a SrS2 (112)/B6As (10-11) stack was studied in ML-r²SCAN+rVV10 with HSE06 band edges, where its E_v(SrS2) - E_v(B6As) equals 0.73 eV.